Estimates, from a fitted model

For each compound: ML-estimated bandgap [electronvolts]; ML-estimated rigidity modulus [GPa]; ML-estimated atomic volume [Å³]
Na2Zn0.6Ni0.4Se2: 1.71 15 23.4
NaVS3: 1.29 11 21.4
Cs3PS3O13: 6.94 11 17.50
Ar0.85Dy0.15: 5.50 3.1 40.8
Na2Ge0.3Si1.7Hg3S8: 2.85 14 23.5
GdCu2.25Ag0.75S3: 1.62 30 18.42
Ba5EuTe6 (C2/m): 2.36 18 41.3
Ho3MnNb2In9O24: 3.12 67 12.52
NaErSnO4: 4.65 62 12.85
CdSb4Y4Se: 0.70 32 28.3
NaPt2S4: 1.34 20 20.1
Lu3SbO7 (Fm-3m): 4.69 90 12.65
Rb2TeS3: 2.26 7.7 32.7
Cd0.6Cu0.4H2O2: 3.24 26 9.17
Tl2Te0.8Hg3S3.2: 1.48 11 26.7
Ca3Mg2AlAgTe7: 2.03 20 29.5
PdO0.98S0.02: 0.90 41 12.13
PtMgO2: 1.63 90 10.84
MnInTeO6 (P-31c): 2.18 64 11.69
VBiS4: 0.83 19 21.7
Mg0.54Mn0.46GeN2 (Pna2_1): 2.86 80 11.96
Hg6Ge2O7 (C2/m): 2.26 20 17.18
Zn0.2Mn0.8Ga2Se4 (I-42m): 2.45 22 24.6
Cd0.75Ca0.25Br2: 4.57 10 29.8
Ba3Al2Te0.3S5.7: 3.36 21 27.0
SrLiBiS3: 1.43 26 23.6
Ca3SrSe4: 3.81 34 27.0
CdC2N2O2: 4.67 15 13.10
YbSm3Bi2Br2O8: 2.49 40 16.98
Li4NI: 2.70 25 16.09
Li0.3Zn0.8Si1.2Ga0.7N3: 4.37 110 10.69
TaNb3Br5Cl15: 2.33 7.3 27.9